A fitted model's guesses for possibly hypothetical materials (not calculations).

When Cu6RhTa in P4/mmm, No. 123 is calculated with ML-r²SCAN, the net spin moment is 0.001 μB/atom.